Neither calculated nor measured, every value below is a machine-learned model's estimate of what the named method would find. Some random noise has been added.

Next is an extra Mo atom between lattice sites placed at the amorphous Ga2O3-on-Si(001) interface (remark: an idealized interface; a learned potential made the glass), where surrogate r2SCAN puts the dopant segregation energy (positive if the dopant prefers the semiconductor interior to every interface site) at about 0.0 eV.
With surrogate r2SCAN, the segregation energy (negative when the best interface site is more stable than a site inside the semiconductor) for Ge on the Si sublattice at the Si(001) face beneath a layer of Cu3Se2 (remark: an idealized interface) is -0.2 eV.
When As at a site normally held by Si at the interface that Si(111) forms with Rh2Si (remark: an idealized interface) is treated with surrogate r2SCAN, the bulk-to-interface segregation energy is -0.8 eV.
According to surrogate r2SCAN, the energy of segregation (dopant at the optimal interface site minus dopant in the semiconductor) for Al occupying one Ge site at the interface between VSi2 and Ge(111) (remark: an idealized interface) equals -0.4 eV.
